formula & symmetry & case & theory & E$_{vac}$ − E$_{VBM}$ [eV] \\
\hline
BaZn$_2$As$_2$(1 1 1) surface & Fddd & from the bulk band edges & ML-r2SCAN+rVV10 & 3.38 \\